* ordered Hf₉.₅Ti₁.₅Zn₉N₂ [#5]: ML-r2SCAN plasma frequency ωp 1.65 eV